Machine-learning estimates for possibly hypothetical materials (not calculations)

Calculations on NbHf6Ca3Sr3O20 (space group Imm2) with ML-r2SCAN (remark: without LO-TO splitting) yield a highest zone-center phonon frequency of 823 cm-1.

With ML-r²SCAN+rVV10, we obtain for MoSnO3 (space group Pc) (remark: without LO-TO splitting) a highest zone-center phonon frequency of 720 cm-1.

With ML-r²SCAN+rVV10, we obtain for BiCu2SbSe2S2 (space group Pmn21) (remark: without LO-TO splitting) a highest zone-center phonon frequency of 291 cm-1.

Calculations on PbFeO4Tl (space group P2_1/m) with ML-r²SCAN+U (remark: without LO-TO splitting) yield a highest zone-center phonon frequency of 702 cm-1.

With ML-r²SCAN+U, we obtain for Cs2NaMnF6 (space group I4/mmm) (remark: without LO-TO splitting) a highest zone-center phonon frequency of 543 cm-1.

With ML-r2SCAN, we obtain for YbSbSe3O12 (space group Ibam) (remark: without LO-TO splitting) a highest zone-center phonon frequency of 994 cm-1.

With ML-r2SCAN, we obtain for SnHg8Mg7O16 (space group C2/m) (remark: without LO-TO splitting) a highest zone-center phonon frequency of 690 cm-1.

With ML-r²SCAN+rVV10, we obtain for K2TeCl4 (space group P4/mmm) (remark: without LO-TO splitting) a highest zone-center phonon frequency of 261 cm-1.